Q: What does ML-r2SCAN give for Ca3CuRhO6 (100) in C2/c, #15 (from the bulk band edges)?
A: The ionization potential is 3.13 eV.

Q: What does ML-HSE06 give for Y2Al4C3N (121) in P2/c, #13 (from the bulk band edges)?
A: The ionization potential is 3.69 eV.

Q: What does ML-HSE06 give for AuPb2GaTe4 (001) in I-42m, #121 (from the bulk band edges)?
A: The ionization potential is 4.70 eV.

Task: estimate the ML-r²SCAN+U result for the (001) surface plane of Sr2Mn(VO4)(V2O7) in P2_1/c, #14 (from the bulk band edges).
Answer: ionization potential 6.54 eV

Task: estimate the ML-r²SCAN+rVV10 result for the (100) surface of Mg5TeSe4 in I4 (from the bulk band edges).
Answer: ionization potential 5.15 eV

Q: What does ML-HSE06 give for SrNdCuS3 (100) in Pnma, #62 (from the bulk band edges) (remark: 4f levels left out)?
A: The ionization potential is 5.66 eV.

Task: estimate the ML-r²SCAN+rVV10 result for Sr4Sn2Se9 (111) in Pbam, #55 (from the bulk band edges).
Answer: ionization potential 4.84 eV

Q: What does ML-r²SCAN+U give for perovskite praseodymium orthochromite (001) (from the bulk band edges) (remark: 4f levels left out)?
A: The ionization potential is 5.26 eV.

Task: estimate the ML-HSE06 result for Cs5SnAs3 (201) in Pnma, #62 (from the bulk band edges).
Answer: ionization potential 2.35 eV

Task: estimate the ML-r2SCAN result for NaIrF5 (001) in C2/c, #15 (from the bulk band edges).
Answer: ionization potential 6.94 eV

Task: estimate the ML-r²SCAN+U result for Ba4Mn3O10 (100) in Cmce, #64 (from the bulk band edges).
Answer: ionization potential 5.65 eV

Task: estimate the ML-HSE06 result for KCON4H (101) in P-1, #2 (from the bulk band edges).
Answer: ionization potential 6.42 eV

Q: What does ML-HSE06 give for the (31-1) surface plane of divanadium pentoxide (V2O5) in C2/m, #12 (from the bulk band edges)?
A: The ionization potential is 9.31 eV.

Task: estimate the ML-HSE06 result for NaBaScMoO6 (110) in F-43m, #216 (from the bulk band edges).
Answer: ionization potential 7.16 eV

Q: What does ML-HSE06 give for the (100) surface of TlErSe2 in Fdd2 (from the bulk band edges) (remark: 4f levels left out)?
A: The ionization potential is 4.63 eV.

Task: estimate the ML-HSE06 result for Ga2(CN2)3 (01-12) in R-3c, #167 (from the bulk band edges).
Answer: ionization potential 7.74 eV

Task: estimate the ML-r2SCAN result for BaSr3Sc2Ta2O12 (201) in Pn-3, #201 (from the bulk band edges).
Answer: ionization potential 5.55 eV

Task: estimate the ML-r2SCAN result for TlFe2Te3 (100) in P2_1/m, #11 (from the bulk band edges).
Answer: ionization potential 4.51 eV

Q: What does ML-HSE06 give for Rb2SeCl4 (100) in P4/mmm, #123 (from the bulk band edges)?
A: The ionization potential is 5.91 eV.

Task: estimate the ML-r2SCAN result for the (121) surface plane of dimagnesium silicate (Mg2SiO4) in Pnma, #62 (from the bulk band edges).
Answer: ionization potential 7.56 eV

Q: What does ML-r2SCAN give for Er3GaS6 (110) in Cmc2_1, #36 (from the bulk band edges) (remark: 4f levels left out)?
A: The ionization potential is 6.16 eV.

Task: estimate the ML-r²SCAN+rVV10 result for Sr2SiS4 (001) in P2_1/m, #11 (from the bulk band edges).
Answer: ionization potential 4.45 eV

Q: What does ML-HSE06 give for YAl2Sb3 (150) in Cc, #9 (from the bulk band edges)?
A: The ionization potential is 4.83 eV.

Q: What does ML-r2SCAN give for the (120) surface plane of tetrafluorophosphorane (PHF4) in P2_1/c, #14 (from the bulk band edges)?
A: The ionization potential is 9.28 eV.